Rough figures, taken from calculations and perturbed at random

Task: estimate the approximate DFT-HSE06 result for Cd on Ga's site next to interstitial Be in wurtzite GaN (P63mc).
Answer: association energy for neutral defects (energy cost of separating the pair) 4.5 eV

Task: estimate the approximate DFT-HSE06 result for La on Hf's site next to Zr on Hf's site in HfO2 (Pca21).
Answer: association energy for E_F at midgap (energy cost of separating the pair) -0.01 eV

Q: What does approximate DFT-HSE06 give for C on O's site next to C on O's site in alpha-Al2O3 (R-3c) (remark: C_O–C_O(+8) may not be converged; the host may rearrange around C_O–C_O(+8); C_O(+4) may not be converged; a level of C_O–C_O may be missing)?
A: The association energy for C_O^•••• + C_O^•••• -> (C_O–C_O)^•••••••• (energy cost of separating the pair) is -1.91 eV.

Q: What does approximate DFT-HSE06 give for oxygen-site carbon complexed with gallium-site aluminum in β-gallium(III) oxide (remark: Al_Ga–C_O(+4) has rearranged away from the named sites; C_O(+5) may not be converged)?
A: The association energy for Fermi level at the host's own trapped hole's level (energy cost of separating the pair) is -0.87 eV.

Q: What does approximate DFT-HSE06 give for interstitial hydrogen complexed with oxygen-site fluorine in C-type yttria?
A: The association energy for F_O′ + H_i′ -> (F_O–H_i)′′ (energy cost of separating the pair) is -0.76 eV.

Q: What does approximate DFT-HSE06 give for interstitial fluorine complexed with substitutional gold in silicon?
A: The association energy for E_F at midgap (energy cost of separating the pair) is 0.73 eV.

Task: estimate the approximate DFT-HSE06 result for Sr on Zr's site next to interstitial F in monoclinic ZrO2 (P21/c) (remark: Sr_Zr–F_i(0) can rearrange into a lower defect; the host may rearrange around Sr_Zr–F_i(0); Sr_Zr–F_i can rearrange into a lower defect; the host may rearrange around Sr_Zr(0); the host may rearrange around F_i(0); F_i can rearrange into a lower defect).
Answer: association energy for Sr_Zr^× + F_i^× -> (Sr_Zr–F_i)^× (energy cost of separating the pair) 1.58 eV

Task: estimate the approximate DFT-HSE06 result for the nitrogen self-interstitial complexed with aluminum-site germanium in aluminum nitride.
Answer: association energy for Ge_Al^• + N_i^× -> (Ge_Al–N_i)^• (energy cost of separating the pair) 0.14 eV

Task: estimate the approximate DFT-HSE06 result for Al on Si's site next to interstitial H in beta-Si3N4 (P63/m).
Answer: association energy for neutral defects (energy cost of separating the pair) 4.31 eV

Task: estimate the approximate DFT-HSE06 result for Si on Hf's site next to Sr on Hf's site in HfZrO4 (Pc) (an ordered alloy) (remark: the host may rearrange around Si_Hf–Sr_Hf(0); the host may rearrange around Sr_Hf(+2)).
Answer: association energy for Fermi level at the host's own trapped hole's level (energy cost of separating the pair) -0.12 eV